Machine-learning estimates, not calculations

In(101) grown on TiSi(110); estimated r2SCAN+rVV10; work of separation: 1.61 J/m2
NbTe₄(100) grown on Cu₁₅Si₄(100); estimated r2SCAN+rVV10; work of separation: 1.22 J/m2
NbPd₃(101) grown on FeBO₃(101̄1); estimated r2SCAN+rVV10 (remark: this method failed a lab check: work of separation); work of separation: 2.49 J/m2
P-62m TaN(10-10) on P-3m1 Mg3Nb6O11(0001); estimated r2SCAN+rVV10 (remark: this method failed a lab check: work of separation); work of separation: 2.83 J/m2
TiSb₂(110) grown on Ta₂C(011̄1); estimated r2SCAN+rVV10; work of separation: 2.44 J/m2
Rh₂P(111) grown on Hf₅Ge₃(0001); estimated r2SCAN+rVV10; work of separation: 3.7 J/m2
Nb₅Ge₃(101) grown on Ti₃Ge(101); estimated r2SCAN+rVV10; work of separation: 4.17 J/m2
FeNi₃(111) grown on Sn(100); estimated r2SCAN+rVV10; work of separation: 2.75 J/m2
Ni₃N(0001) grown on WP₂(111); estimated r2SCAN+rVV10; work of separation: 3.65 J/m2
TbMg(110) grown on NbAu₂(101̄0); estimated r2SCAN+rVV10; work of separation: 3.2 J/m2
Sc₂C(0001) grown on B(101̄1); estimated r2SCAN+rVV10 (remark: this method failed a lab check: work of separation); work of separation: 4 J/m2
Al(110) grown on HoHg(110); estimated r2SCAN+rVV10; work of separation: 2.07 J/m2